Predictions of a model fitted to DFT for known or invented materials

* orthorhombic MgP2 in #33, (110) slab, from the bulk band edges: ML-r²SCAN ionization energy 4.99 eV